According to ML-r2SCAN, a dilute solid solution of niobium in Al has a ΔH_sol (elemental solute reference) of -1.10 eV.
According to ML-r2SCAN, a dilute solid solution of phosphorus in Cr (space group P63/mmc, #194) has a ΔH_sol (elemental solute reference) of -0.56 eV.
At the ML-r2SCAN level, a dilute La solute in Zn (space group P4132) shows a ΔH_sol (elemental solute reference) of -0.08 eV.
At the ML-r2SCAN level, a dilute solid solution of yttrium in Zr (space group P63/mmc, #194) shows a ΔH_sol (elemental solute reference) of 0.35 eV.
At the ML-r2SCAN level, a dilute solid solution of yttrium in Ga (space group Fm-3m, #225) shows a ΔH_sol (elemental solute reference) of -1.38 eV.
According to ML-r2SCAN, a dilute Fe solute in Cu (space group Fm-3m) has a ΔH_sol (elemental solute reference) of 0.73 eV.
According to ML-r2SCAN+rVV10, a dilute solid solution of titanium in Sb (space group R-3m, #166) has a ΔH_sol (elemental solute reference) of 0.70 eV.
According to ML-r2SCAN, a dilute Ba solute in Rh (space group Fm-3m) has a ΔH_sol (elemental solute reference) of 4.06 eV.
At the ML-r2SCAN level, a dilute solid solution of yttrium in Nb shows a ΔH_sol (elemental solute reference) of 1.49 eV.
According to ML-r2SCAN, a dilute solid solution of copper in La (space group P63/mmc, #194) has a ΔH_sol (elemental solute reference) of 0.44 eV.
At the ML-r2SCAN level, a dilute Ti solute in Pd (space group Fm-3m) shows a ΔH_sol (elemental solute reference) of -3.23 eV.
At the ML-r2SCAN level, a dilute Se solute in Hf (space group P63/mmc) shows a ΔH_sol (elemental solute reference) of -0.31 eV.
According to ML-r2SCAN, a dilute solid solution of silicon in Pt has a ΔH_sol (elemental solute reference) of -1.40 eV.
At the ML-r2SCAN level, a dilute solid solution of germanium in Ag shows a ΔH_sol (elemental solute reference) of 0.46 eV.